Neural-network predictions for possibly hypothetical materials (not simulated directly).

compound, symmetry, system, theory, remark, trap level E_t − E_v (0/-1) [eV]
BaIn₂O₄, P2₁/c, point defect N_O, ML-r2SCAN with HSE06 band edges, further charges may be stable, 1.6
Ga₃O₁₄SbSi₂Sr₃, P321, point defect W_Sb, ML-HSE06 hybrid DFT, further charges may be stable, 5.0
AcClO, P4/nmm, point defect V_O, ML-DD-RSH-CAM, further charges may be stable, 6.6
Ni₂O₃Sr, Immm, point defect N_O, ML-HSE06 hybrid DFT, further charges may be stable, 1.2
F₃KOTe, P4₂/n, point defect Ir_O, ML-r2SCAN with HSE06 band edges, further charges may be stable, 3.3
AsPSnZn, I2₁2₁2₁, point defect B_Sn, ML-r2SCAN with HSE06 band edges, further charges may be stable, 0.0
chalcopyrite GaSb₀.₅As₀.₅, -, point defect V_Ga, ML-r2SCAN+rVV10 with HSE06 band edges, further charges may be stable, 0.1
Al₄BaO₇, Pnma, point defect K_Ba, ML-HSE06 hybrid DFT, further charges may be stable, 0.7
InSe, P63/mmc, P on Se's site, ML-r2SCAN+rVV10 with HSE06 band edges, further charges may be stable, 0.2
GaS₃Te, P2₁/c, point defect V_Ga, ML-r2SCAN+rVV10 with HSE06 band edges, further charges may be stable, 0.1
MgSeO3, Pnma, P on O's site, ML-HSE06 hybrid DFT, further charges may be stable, 3.2
CdTe, P6₃mc, point defect I_Te, ML-HSE06 hybrid DFT, further charges may be stable, 1.9
Li₄Se₄Ti, I4̄2m, point defect V_Se, ML-DD-RSH-CAM, further charges may be stable, 3.8
LiO₄PtRb₃, C2/c, point defect Pm_Li, ML-r2SCAN with HSE06 band edges, further charges may be stable; 4f levels left out, 1.9
O₈PbSn₇, I4/mcm, point defect In_Sn, ML-DD-RSH-CAM, further charges may be stable, 0.8
ordered GeSe₀.₈₇₅S₀.₁₂₅, P1̄, point defect Te_S, ML-HSE06 hybrid DFT, further charges may be stable, 1.4